Approximate values: calculated results with some random noise added.

The approximate hybrid DFT (HSE06) value of the metastable (−/2−) level relative to the valence band maximum for Sr on Hf's site next to Ti on Hf's site in HfZrO4 (Pc, an ordered alloy) is 0.65 eV.
The approximate r²SCAN+rVV10 number for the separation work of P-43m Cu3NbSe4(110)/Fd-3m Mg2GeO4(110) is about 0.69 J/m².
Question: For the palladium–vacancy pair moving on the copper sublattice in copper, what is the vacancy formation energy (VFE) in approximate DFT (r2SCAN)? Answer: about 1.3 eV.
Within approximate hybrid DFT (HSE06), the metastable (3+/2+) level relative to the valence band maximum for the (Hf_{La} + Si_{La}) complex in hexagonal lanthanum sesquioxide comes to about 0.38 eV.
Applied to the (Al_{Hf} + S_{O}) complex in baddeleyite-type hafnium(IV) oxide (remark: a level of Al_Hf–S_O may be missing), approximate hybrid DFT (HSE06) gives the metastable (+/0) level relative to the valence band maximum as about 2.38 eV.
The predicted pair binding energy ((W_{Hf}-Vac_{O}) (q = 0) formed from W_{Hf} (q = 0) + Vac_{O} (q = 0), positive means attraction) for W on Hf's site next to a vacancy of O in monoclinic HfO2 (P21/c), using approximate DFT (r2SCAN), is 0.7 eV.
Modelling the P-doped a-Ti0.50Si0.50/Si contact (wide-cell sample 1, dopant on Si site 1 in plane 3, with 4 Si neighbors) with approximate HSE06 (VASP, unrelaxed), one finds that the shift in the Schottky barrier for electrons is -0.3 eV.
The approximate hybrid DFT (HSE06) data give the metastable (6+/5+) level's depth below the conduction band minimum for the (C_{O} + Nb_{Hf}) complex in monoclinic hafnium(IV) oxide (P21/c) (remark: C_O–Nb_Hf(+5) may not be converged) as 4.8 eV.
With approximate PBE0, the metastable (3+/2+) level relative to the valence band maximum for the (N_{O} + Ti_{Hf}) complex in monoclinic hafnium zirconate (Pc, an ordered alloy) is 2.5 eV.
The entry for manganese diffusing interstitially in ordered crystalline indium gallium zinc oxide (P2/m, charge state +3, unpaired electrons: 4) (remark: In r2SCAN a form with the displaced host atom further from the guest, or the host further rearranged, lies up to 0.1 eV below the lowest compact form) records the approximate DFT (r2SCAN) upper limit on E_mig for (0 0 1) in-plane diffusion as about 1.31 eV.
Approximate hybrid DFT (HSE06) puts the metastable (−/2−) level's depth below the conduction band minimum for the (H_{i} + H_{i}) complex in monoclinic hafnium zirconate (Pc, an ordered alloy) at 3.29 eV.
For Ag migration by the interstitial mechanism in ZrSiO4 (I41/amd, zircon-type, charge +1), the 3D migration energy E_m (upper bound) at the approximate DFT (r2SCAN) level of theory is 2.49 eV.
Modelling a P4/nmm WO3(001)/I41/amd TiO2(112) heterostructure with approximate r²SCAN+rVV10 with HSE06 band edges, one finds that the E_c(WO3) - E_c(TiO2) is about -1.89 eV.
